# Estimates from a network trained on simulations

With ML-r2SCAN with HSE06 band edges, we obtain for a Sb dopant on a Ga site in BaGaF<sub>5</sub> in P2<sub>1</sub>2<sub>1</sub>2<sub>1</sub> (remark: further charges may be stable) a (+/0) donor level above the valence band of 4.59 eV.

With ML-HSE, we obtain for an O interstitial in Ba<sub>6</sub>Sr<sub>3</sub>Se<sub>2</sub>SO<sub>18</sub> in R-3 (remark: further charges may be stable) a (+/0) donor level above the valence band of 0.73 eV.

Calculations on a Sc dopant on a Cd site in Cd<sub>4</sub>TeSe<sub>3</sub> in Pmm2 with ML-r2SCAN+rVV10 with HSE06 band edges (remark: further charges may be stable) yield a (+/0) donor level above the valence band of 1.26 eV.

Calculations on a Na-on-P antisite defect in Na<sub>6</sub>P<sub>4</sub>O<sub>10</sub>·4H<sub>2</sub>O in P-1 with ML-DD-RSH-CAM (remark: further charges may be stable) yield a (+/0) donor level above the valence band of 3.04 eV.

Calculations on a Zr dopant on an Y site in LaY<sub>7</sub>O<sub>12</sub> in C2/c with ML-HSE (remark: further charges may be stable) yield a (+/0) donor level above the valence band of 4.94 eV.

Calculations on a W dopant on a Ta site in BiTaO<sub>4</sub> in Pnna with ML-r2SCAN with HSE06 band edges (remark: further charges may be stable) yield a (+/0) donor level above the valence band of 3.54 eV.

With ML-r2SCAN+rVV10 with HSE06 band edges, we obtain for a Ba dopant on a K site in K<sub>2</sub>AuP in Cmcm (remark: further charges may be stable) a (+/0) donor level above the valence band of 1.45 eV.

Calculations on an O-on-La antisite defect in La<sub>14</sub>Ti<sub>12</sub>O<sub>45</sub> in P-3 with ML-r2SCAN with HSE06 band edges (remark: further charges may be stable) yield a (+/0) donor level above the valence band of 1.13 eV.

Calculations on Ca on Zn's site in Ca2ZnP2 in I4/mmm with ML-r2SCAN with HSE06 band edges (remark: further charges may be stable) yield a (+/0) donor level above the valence band of 0.04 eV.

With ML-DD-RSH-CAM, we obtain for Ti on Bi's site in Li15CaTiBi5P2 in Pna21 (remark: further charges may be stable) a (+/0) donor level above the valence band of 0.30 eV.

With ML-HSE, we obtain for a missing As atom in Ga<sub>2</sub>AsP in R3m (remark: further charges may be stable) a (+/0) donor level above the valence band of 0.70 eV.

With ML-r2SCAN with HSE06 band edges, we obtain for a B interstitial in B<sub>7</sub>AsO<sub>12</sub> in P-1 (remark: further charges may be stable) a (+/0) donor level above the valence band of 3.49 eV.

Calculations on a Mg dopant on a Rb site in Rb<sub>3</sub>TaO<sub>4</sub> in I-43m with ML-HSE (remark: further charges may be stable) yield a (+/0) donor level above the valence band of 4.78 eV.

Calculations on Fe on Cu's site in CuGaTeSe in Cc with ML-r2SCAN+rVV10 with HSE06 band edges (remark: further charges may be stable) yield a (+/0) donor level above the valence band of 0.80 eV.

Calculations on a S dopant on an As site in SrGa<sub>2</sub>As<sub>2</sub> in P2/m with ML-DD-RSH-CAM (remark: further charges may be stable) yield a (+/0) donor level above the valence band of 0.83 eV.

Calculations on a Cu dopant on a Ta site in TaSN in P2<sub>1</sub>/c with ML-HSE (remark: further charges may be stable) yield a (+/0) donor level above the valence band of 0.26 eV.